Estimated by a model fitted to DFT

[surrogate HSE06] diamond cubic Si, K-vacancy pair (Kᵢ–v_Si): binding energy (positive if they attract) (between neutral defects) = 1.65 eV
[estimated HSE06] rutile GeO₂ (space group P4₂/mnm), C-Mg pair (Cᵢ–Mg_Ge): binding energy (positive if they attract) (Fermi level at mid-gap) = 3.64 eV
[ML-predicted HSE06] wurtzite AlN (space group P63mc), Fe on Al's site next to Li on Al's site: binding energy (positive if they attract) (between neutral defects) = 0.4 eV
[surrogate HSE06] low quartz (SiO₂), Zr-Y pair (Zr_Si–Y_Si): binding energy (positive if they attract) (between neutral defects) = 0.42 eV
[estimated HSE06] baddeleyite-type HfO₂, N-Be pair (N_O–Be_Hf): binding energy (positive if they attract) (Be_Hf(0) + N_O(+2) → Be_Hf–N_O(+2)) = 4.38 eV
[ML-predicted HSE06] θ-Al2O3 (space group C2/m), interstitial Be next to interstitial C: binding energy (positive if they attract) (Be_i(+2) + C_i(+2) → Be_i–C_i(+4)) = -1.68 eV
[ML-estimated HSE06] zinc-blende GaAs (space group F4̄3m), Sc-Al pair (Sc_Ga–Al_Ga): binding energy (positive if they attract) (Al_Ga(0) + Sc_Ga(0) → Al_Ga–Sc_Ga(0)) = -0.01 eV
[ML-predicted HSE06] anatase TiO₂ (space group I4₁/amd), Cu-Ti pair (Cuᵢ–Ti_O): binding energy (positive if they attract) (Ti_O(+6) + Cu_i(+1) → Ti_O–Cu_i(+7)) = -0.08 eV
[ML-estimated HSE06] 2H-MoS2 (space group P63/mmc), Cu on Mo's site next to interstitial Na: binding energy (positive if they attract) (between neutral defects) = 1.82 eV
[ML-predicted HSE06] c-In₂O₃, Si-As pair (Si_In–As_O): binding energy (positive if they attract) (As_O(+5) + Si_In(+1) → As_O–Si_In(+6)) = 0.21 eV
[surrogate HSE06] monoclinic ZnGaInO₄ (space group P2/m), vacancy-Cd pair (v_Ga–Cd_In), an ordered alloy: binding energy (positive if they attract) (Cd_In(-1) + v_Ga(-3) → Cd_In–v_Ga(-4)) = -0.97 eV
[ML-predicted HSE06] wurtzite GaN (space group P63mc), Hf on Ga's site next to interstitial vanadium (V, which isn't a vacancy): binding energy (positive if they attract) (Hf_Ga(+1) + vanadium_i(+2) → Hf_Ga–vanadium_i(+3)) = -0.79 eV
[surrogate HSE06] 2H-WSe₂, O-Fe pair (O_Se–Fe_W): binding energy (positive if they attract) (between neutral defects) = 0.11 eV
[estimated HSE06] monoclinic ZrO₂, Cl-Ga pair (Clᵢ–Ga_Zr): binding energy (positive if they attract) (Fermi level at the conduction band's bottom) = 0.54 eV
[surrogate HSE06] beta-Ga₂O₃, Ta-Ca pair (Ta_Ga–Ca_Ga): binding energy (positive if they attract) (Ca_Ga(-1) + Ta_Ga(+2) → Ca_Ga–Ta_Ga(+1)) = 1.03 eV
[ML-estimated HSE06] 3C-SiC, vacancy-F pair (v_C–F_Si): binding energy (positive if they attract) (F_Si(+1) + v_C(+2) → F_Si–v_C(+3)) = 1.3 eV
[ML-predicted HSE06] α-Ge, Zn-Zn pair (Zn_Ge–Zn_Ge): binding energy (positive if they attract) (Zn_Ge(-2) + Zn_Ge(-2) → Zn_Ge–Zn_Ge(-4)) = -1.45 eV
[ML-predicted HSE06] beta-Si₃N₄, pair made of interstitial vanadium and N-site O: binding energy (positive if they attract) (Fermi level at mid-gap) = 0.03 eV
[surrogate HSE06] wurtzite ZnO (space group P6₃mc), Sn-Nb pair (Sn_Zn–Nb_Zn): binding energy (positive if they attract) (Nb_Zn(+1) + Sn_Zn(+1) + e⁻ → Nb_Zn–Sn_Zn(+1)) = 0.28 eV
[ML-estimated HSE06] zinc-blende Si₀.₅Ge₀.₅, S-B pair (S_Ge–B_Ge), an ordered alloy: binding energy (positive if they attract) (B_Ge(-1) + S_Ge(0) → B_Ge–S_Ge(-1)) = 0.1 eV
[surrogate HSE06] zinc-blende ZnS (space group F-43m), I on S's site next to interstitial Mn: binding energy (positive if they attract) (I_S(+1) + Mn_i(+2) → I_S–Mn_i(+3)) = -0.88 eV
[ML-estimated HSE06] tetragonal HfSiO₄ (space group I4₁/amd), Cl-C pair (Clᵢ–Cᵢ): binding energy (positive if they attract) (C_i(-2) + Cl_i(-1) → C_i–Cl_i(-3)) = 0.43 eV
[estimated HSE06] h-BN (space group P63/mmc), Sc on B's site next to interstitial Ni: binding energy (positive if they attract) (Fermi level at mid-gap) = 1 eV